AgTaO₃/SrHfₓSn₁₋ₓO₃ (x = 0.75) heterostructure, pseudomorphic on SrTiO₃(001) by an ML model of a dielectric-dependent hybrid with spin–orbit coupling (remark: this method failed a lab check) => hole barrier from the first layer into the second 1.2 eV
SrHfₓSn₁₋ₓO₃ (x = 0.5)/BaₓPb₁₋ₓTiO₃ (x = 0.5) heterostructure, pseudomorphic on SrTiO₃(001) by an ML model of a dielectric-dependent hybrid with spin–orbit coupling (remark: this method failed a lab check) => hole barrier from the first layer into the second -1.7 eV
KTaₓSb₁₋ₓO₃ (x = 0.5)/CaHfₓSn₁₋ₓO₃ (x = 0.75) heterostructure, pseudomorphic on SrTiO₃(001) by an ML model of a dielectric-dependent hybrid with spin–orbit coupling (remark: this method failed a lab check) => hole barrier from the first layer into the second -0.2 eV
β-AlInₓGa₁₋ₓO₃ (x = 0.25)/β-(AlₓIn₁₋ₓ)₂O₃ (x = 0.75) heterostructure, pseudomorphic on β-AlIn₀.₅Ga₀.₅O₃(010) by an ML model of a dielectric-dependent hybrid with spin–orbit coupling (remark: this method failed a lab check) => hole barrier from the first layer into the second 0.2 eV
Sr0.5Ca0.5TiO3/Ba0.5Pb0.5TiO3 on LaAlO3(001) by an ML model of a dielectric-dependent hybrid with spin–orbit coupling (remark: this method failed a lab check) => hole barrier from the first layer into the second -1.2 eV
KNbO₃/BaSnO₃ heterostructure, pseudomorphic on KTaO₃(001) by an ML model of a dielectric-dependent hybrid with spin–orbit coupling (remark: this method failed a lab check) => hole barrier from the first layer into the second 0.5 eV
AgTaO₃/CaZrO₃ heterostructure, pseudomorphic on LaAl₀.₇₅Sc₀.₂₅O₃(001) by an ML model of a dielectric-dependent hybrid with spin–orbit coupling (remark: this method failed a lab check) => hole barrier from the first layer into the second 1.1 eV
β-AlGaO3/β-Al0.75In0.25GaO3 on β-Al1.25In0.25Ga0.5O3(001) by an ML model of a dielectric-dependent hybrid with spin–orbit coupling (remark: this method failed a lab check) => hole barrier from the first layer into the second -0.1 eV
Sr₀.₅Pb₀.₅Zr₀.₅Sn₀.₅O₃/SrZrO₃ heterostructure, pseudomorphic on SrTiO₃(001) by an ML model of a dielectric-dependent hybrid with spin–orbit coupling (remark: this method failed a lab check) => hole barrier from the first layer into the second 1.2 eV
β-Al₁.₅In₀.₂₅Ga₀.₂₅O₃/β-Al₀.₇₅In₀.₅Ga₀.₇₅O₃ heterostructure, pseudomorphic on β-Ga₂O₃(−201) by an ML model of a dielectric-dependent hybrid with spin–orbit coupling (remark: this method failed a lab check) => hole barrier from the first layer into the second -0.5 eV
β-(AlₓGa₁₋ₓ)₂O₃ (x = 0.625)/β-Al₁.₂₅In₀.₂₅Ga₀.₅O₃ heterostructure, pseudomorphic on β-Al₀.₅In₀.₅GaO₃(001) by an ML model of a dielectric-dependent hybrid with spin–orbit coupling (remark: this method failed a lab check) => hole barrier from the first layer into the second 0.0 eV
β-Al0.5In0.25Ga1.25O3/β-Al0.5Ga1.5O3 on β-Al0.25Ga1.75O3(010) by an ML model of a dielectric-dependent hybrid with spin–orbit coupling (remark: this method failed a lab check) => hole barrier from the first layer into the second 0.0 eV
β-AlₓIn₁₋ₓGaO₃ (x = 0.5)/β-(AlₓGa₁₋ₓ)₂O₃ (x = 0.125) heterostructure, pseudomorphic on β-Al₀.₂₅Ga₁.₇₅O₃(−201) by an ML model of a dielectric-dependent hybrid with spin–orbit coupling (remark: this method failed a lab check) => hole barrier from the first layer into the second 0.4 eV
SrHfO₃/KTaₓSb₁₋ₓO₃ (x = 0.5) heterostructure, pseudomorphic on KNbO₃(001) by an ML model of a dielectric-dependent hybrid with spin–orbit coupling (remark: this method failed a lab check) => hole barrier from the first layer into the second 0.1 eV
LaₓBi₁₋ₓAlO₃ (x = 0.5)/PbZrₓSn₁₋ₓO₃ (x = 0.25) heterostructure, pseudomorphic on GdScO₃(001) by an ML model of a dielectric-dependent hybrid with spin–orbit coupling (remark: this method failed a lab check) => hole barrier from the first layer into the second -0.4 eV
SrZrₓSn₁₋ₓO₃ (x = 0.75)/BiScO₃ heterostructure, pseudomorphic on KTaO₃(001) by an ML model of a dielectric-dependent hybrid with spin–orbit coupling (remark: this method failed a lab check) => hole barrier from the first layer into the second -1.5 eV
BaHfₓSn₁₋ₓO₃ (x = 0.5)/BaₓSr₁₋ₓHfO₃ (x = 0.5) heterostructure, pseudomorphic on YLuO₃(001) by an ML model of a dielectric-dependent hybrid with spin–orbit coupling (remark: this method failed a lab check) => hole barrier from the first layer into the second -0.1 eV
β-Sc₀.₂₅Lu₀.₅Ga₁.₂₅O₃/β-(AlₓGa₁₋ₓ)₂O₃ (x = 0.75) heterostructure, pseudomorphic on β-Al₀.₅Ga₁.₅O₃(010) by an ML model of a dielectric-dependent hybrid with spin–orbit coupling (remark: this method failed a lab check) => hole barrier from the first layer into the second 0.4 eV
BaₓSr₁₋ₓTiO₃ (x = 0.5)/LaScO₃ heterostructure, pseudomorphic on La₀.₅Bi₀.₅ScO₃(001) by an ML model of a dielectric-dependent hybrid with spin–orbit coupling (remark: this method failed a lab check) => hole barrier from the first layer into the second 0.4 eV
β-Al0.75Ga1.25O3/β-Al1.25In0.25Ga0.5O3 on β-Al0.5In0.5GaO3(001) by an ML model of a dielectric-dependent hybrid with spin–orbit coupling (remark: this method failed a lab check) => hole barrier from the first layer into the second 0.2 eV
YGaₓLu₁₋ₓO₃ (x = 0.75)/SrSnO₃ heterostructure, pseudomorphic on SrHfO₃(001) by an ML model of a dielectric-dependent hybrid with spin–orbit coupling (remark: this method failed a lab check) => hole barrier from the first layer into the second 0.8 eV
PbTiO₃/AgTaₓSb₁₋ₓO₃ (x = 0.5) heterostructure, pseudomorphic on La₀.₅Y₀.₅LuO₃(001) by an ML model of a dielectric-dependent hybrid with spin–orbit coupling (remark: this method failed a lab check) => hole barrier from the first layer into the second 0.7 eV
KNbO₃/LaₓBi₁₋ₓGaO₃ (x = 0.5) heterostructure, pseudomorphic on LaInO₃(001) by an ML model of a dielectric-dependent hybrid with spin–orbit coupling (remark: this method failed a lab check) => hole barrier from the first layer into the second -0.2 eV
La₀.₅Bi₀.₅Al₀.₇₅Sc₀.₂₅O₃/BaₓCa₁₋ₓSnO₃ (x = 0.5) heterostructure, pseudomorphic on SrTiO₃(001) by an ML model of a dielectric-dependent hybrid with spin–orbit coupling (remark: this method failed a lab check) => hole barrier from the first layer into the second 1.2 eV